At the ML-r2SCAN level, NbIn₄ (space group Pm-3m, cubic) shows a plasma frequency ω_p of 4.60 eV.
At the ML-r2SCAN+rVV10 level, W₃Mn₄MgSe₁₁ (space group P2₁, monoclinic) (300 K) shows a lattice thermal conductivity without isotope scattering of 2.70 W/(m·K).